Formula	Space group	Method	Remark	Result
Al3Sc(111) on In2O3(11−20) (corundum structure)	-	ML-r²SCAN+rVV10	this method failed a lab check	W_sep 2.3 J/m2
InCa3P3	Pnma, #62	ML-r2SCAN	-	electron effective mass m* 0.4 m_e